crystal  theory  remark  unrelaxed work of separation [J/m²]
crystalline CrV/HfO2 gate stack, with 7 interfacial O atoms per nm²  ML-r2SCAN meta-GGA  a learned potential made the glass  3.04
crystalline PtWN2 on amorphous Al2O3  ML-r2SCAN meta-GGA  a learned potential made the glass  1.47
ZrW/Al2O3 gate stack  ML-r2SCAN meta-GGA  a learned potential made the glass  3.31
crystalline Ta3LuC4/HfO2 gate stack, with 4.5 interfacial O atoms per nm²  ML-r2SCAN meta-GGA  a learned potential made the glass  3.30
crystalline CuAlN2/Al2O3 gate stack  ML-r2SCAN meta-GGA  a learned potential made the glass  1.95
crystalline Mg3Ti/ZrO2 gate stack  ML-r2SCAN meta-GGA  a learned potential made the glass  2.90
crystalline Hf3WC4/HfO2 gate stack  ML-r2SCAN meta-GGA  a learned potential made the glass  2.05
Zr3Si on amorphous HfSiO4  ML-r2SCAN meta-GGA  a learned potential made the glass  2.36
largely disordered HfNi/Al2O3 gate stack  ML-r2SCAN meta-GGA  a learned potential made the glass  4.07
Ti3Ca on amorphous HfO2  ML-r2SCAN meta-GGA  a learned potential made the glass  3.22
Ta3Cu/Al2O3 gate stack  ML-r2SCAN meta-GGA  a learned potential made the glass  2.38
Sr3Mo/HfO2 gate stack  ML-r2SCAN meta-GGA  a learned potential made the glass  2.67
BaTl on amorphous HfSiO4  ML-r2SCAN meta-GGA  a learned potential made the glass  1.90
crystalline Ni3Pt/HfO2 gate stack, with 2 interfacial O atoms per nm²  ML-r2SCAN meta-GGA  a learned potential made the glass  1.94
TaZn/HfO2 gate stack  ML-r2SCAN meta-GGA  a learned potential made the glass  1.49
crystalline AgHf/Al2O3 gate stack  ML-r2SCAN meta-GGA  a learned potential made the glass  2.62
MoHf/HfSiO4 gate stack  ML-r2SCAN meta-GGA  a learned potential made the glass  2.61
Tc3Pb on amorphous SiO2  ML-r2SCAN meta-GGA  a learned potential made the glass  0.11
Mn/ZrO2 gate stack, with 7 interfacial O atoms per nm²  ML-r2SCAN meta-GGA  a learned potential made the glass  2.84
crystalline Zr3AlC4/Al2O3 gate stack  ML-r2SCAN meta-GGA  a learned potential made the glass  2.93
CrTi on amorphous Al2O3  ML-r2SCAN meta-GGA  a learned potential made the glass  3.62
crystalline Os3Ru/Al2O3 gate stack  ML-r2SCAN meta-GGA  a learned potential made the glass  1.38
Ir3La/SiO2 gate stack  ML-r2SCAN meta-GGA  a learned potential made the glass  1.39
Ir3Zr/Al2O3 gate stack, with 4.5 interfacial O atoms per nm²  ML-r2SCAN meta-GGA  a learned potential made the glass  2.90
Ni3Zr/HfO2 gate stack, with 4.5 interfacial O atoms per nm²  ML-r2SCAN meta-GGA  a learned potential made the glass  3.65
Zr3Ru/Al2O3 gate stack  ML-r2SCAN meta-GGA  a learned potential made the glass  3.35
RuY/HfO2 gate stack  ML-r2SCAN meta-GGA  a learned potential made the glass  3.25
MnTl/ZrO2 gate stack, with 4.5 interfacial O atoms per nm²  ML-r2SCAN meta-GGA  a learned potential made the glass  2.02
crystalline Mo3TiN4 on amorphous SiO2  ML-r2SCAN meta-GGA  a learned potential made the glass  0.82
Fe3Os/ZrO2 gate stack, with 7 interfacial O atoms per nm²  ML-r2SCAN meta-GGA  a learned potential made the glass  2.45
largely disordered Zr3Ni on amorphous SiO2  ML-r2SCAN meta-GGA  a learned potential made the glass  3.30
largely disordered La3Cu on amorphous HfSiO4  ML-r2SCAN meta-GGA  a learned potential made the glass  3.21